Machine-learning estimates, not calculations

compound  symmetry  case  functional  remark  result
bixbyite In2O3  -  Cr atom at an interstitial site next to interstitial Fe  surrogate HSE06  shallow levels aren't counted  ε(+3/+2) above the valence band maximum 1.47 eV
m-ZrO2  -  Ca_Zr substitutional defect in the first coordination shell of W at a site normally held by Zr  ML-estimated HSE06  shallow levels aren't counted  thermodynamic charge transition level (-1/-2) from the valence band 3.97 eV
silicon  -  nearest-neighbor pair of palladium at a silicon site and germanium at a silicon site  estimated HSE06  shallow levels aren't counted  ε(+2/+1) − E_V 0.02 eV
rock-salt MgO  -  1NN complex of the Fe_i defect with F occupying one O site  surrogate HSE06  shallow levels aren't counted  ε(+4/+3) referenced to the valence band edge 0.88 eV
β-Si3N4  P63/m  one Be atom in place of a host Si atom adjacent to substitutional B on the Si site  surrogate HSE06  shallow levels aren't counted  thermodynamic -2/-3 level above the valence band 2.62 eV
wurtzite GaN  -  Ag replacing a Ga atom paired with a Ni_i interstitial  ML-estimated HSE06  shallow levels aren't counted  transition level above valence band (-1/-2) 2.93 eV
α-quartz SiO2  P3221  complex of a Nb_Si substitution and S at an O site  ML-HSE06  shallow levels aren't counted  E(+2/+1) − E_VBM 0.59 eV
crystalline InGaZnO4, with Ga and Zn ordered in rows  -  Sr at a site normally held by Ga and Fe occupying one Ga site side by side  ML-HSE06  shallow levels aren't counted  +1/0 ionization level above the VBM 0.45 eV
diamond (C)  -  H-on-C substitution directly beside the Pd-on-C substitution  ML-predicted HSE06  shallow levels aren't counted  transition level above valence band (+1/0) 1.14 eV
zinc-blende ZnS  -  As on S's site next to interstitial Cr  ML-predicted HSE06  shallow levels aren't counted  transition level above valence band (0/-1) 2.77 eV
α-Al2O3  R-3c  first-neighbour pair formed by Sc at a site normally held by Al and F on the O sublattice  estimated HSE06  shallow levels aren't counted  energy of the +1/-1 transition above the valence band top 6.97 eV
germanium  -  substitutional Au on the Ge sublattice next to substitutional O on the Ge sublattice  surrogate HSE06  shallow levels aren't counted  location of ε(0/-1) above the valence band edge 0.51 eV
HfO2  Pca21  Mo on Hf's site next to Sc on Hf's site  surrogate HSE06  shallow levels aren't counted  thermodynamic -1/-2 level above the valence band 4.69 eV
β-Ga2O3  -  As on Ga's site next to interstitial Cr  ML-HSE06  shallow levels aren't counted  thermodynamic +2/+1 level above the valence band 2.84 eV
2H-WSe2  P63/mmc  nearest-neighbor pair of a Zr atom occupying a W site and Ga in place of one W atom  ML-estimated HSE06  shallow levels aren't counted  position of the -1/-2 level above the VBM 0.97 eV
HfZrO4  Pc  Ca_Hf-Y_Zr pair, an ordered alloy  estimated HSE06  shallow levels aren't counted  0/-1 ionization level above the VBM 0.9 eV
HfSiO4  I41/amd  Sn_Si-Ta_Hf pair  ML-estimated HSE06  shallow levels aren't counted  0/-1 charge-state transition energy above the VBM 5.44 eV
zinc-blende GaP  -  nearest-neighbor pair of a N interstitial and B substituting for Ga  ML-predicted HSE06  shallow levels aren't counted  transition level above valence band (+1/0) 0.48 eV
3C-SiC  -  Bi substituting for C as a nearest neighbour of one Mg atom in place of a host Si atom  ML-predicted HSE06  shallow levels aren't counted  transition level above valence band (0/-1) 1.53 eV
tetragonal SrTiO3  I4/mcm  nearest-neighbor pair of interstitial sodium and barium replacing a titanium atom  ML-HSE06  shallow levels aren't counted  +1/-1 level relative to the VBM 1.33 eV
rhombohedral LaAlO3  -  Cu_La-N_O pair  ML-predicted HSE06  shallow levels aren't counted  ε(+5/+4) above the valence band maximum 0.1 eV
wurtzite AlN  P63mc  silver at an aluminum site next to yttrium in place of one aluminum atom  ML-HSE06  shallow levels aren't counted  thermodynamic charge transition level (+1/0) from the valence band 0.38 eV
wurtzite ZnO  -  Fe-on-Zn substitution and the Ca-on-Zn substitution on neighbouring sites  ML-HSE06  shallow levels aren't counted  transition level above valence band (+2/+1) 0.09 eV
zinc-blende AlAs  -  vacancy of Al next to interstitial H  ML-predicted HSE06  shallow levels aren't counted  0/-1 level relative to the VBM 0.76 eV